Machine-learning estimates, not calculations

Within ML-predicted r2SCAN+rVV10, Fm-3m Ca(110) on Fm-3m LaMg3(110) is found to have a work of separation of 1.3 J/m².
Within ML-predicted r2SCAN+rVV10, Ag(001) on top of LaPO₄(010) (remark: this method failed a lab check: a work of adhesion's change between two substrates) is found to have a work of separation of 0.5 J/m².
Within ML-predicted r2SCAN+rVV10, P-3m1 Mg3Sb2(10-11) on P212121 ZnO2H2(010) is found to have a work of separation of 1.2 J/m².
Fm3̄m TiC(100) grown on R3̄c IrF₃(101̄1) was studied in ML-predicted r2SCAN+rVV10 (remark: this method failed a lab check: work of separation), where its work of separation equals 2.3 J/m².
Y(0001) on top of RhSi(110) was studied in ML-predicted r2SCAN+rVV10 (remark: this method has passed no lab check, and failed one on pairs that react), where its work of separation equals 3.5 J/m².
Within ML-predicted r2SCAN+rVV10, Fm3̄m Cu(100) grown on R3̄m BaTiF₆(101̄0) (remark: this method failed a lab check: work of separation) is found to have a work of separation of 0.3 J/m².
Within ML-predicted r2SCAN+rVV10, AgMg(110) on top of tetragonal zirconia-structured HfO₂(001) (remark: this method failed a lab check: a work of adhesion's change between two substrates) is found to have a work of separation of 1 J/m².
P6/mmm YCo₅(112̄1) grown on F4̄3m CdTe(110) was studied in ML-predicted r2SCAN+rVV10 (remark: this method failed a lab check: work of separation), where its work of separation equals 1.8 J/m².